Surrogate-model predictions

According to ML-predicted HSE06, the Y_Hf-O_i complex in monoclinic HfO2 has a binding energy for Y_Hf(0) + O_i(+2) → Y_Hf–O_i(+2) of 0.72 eV.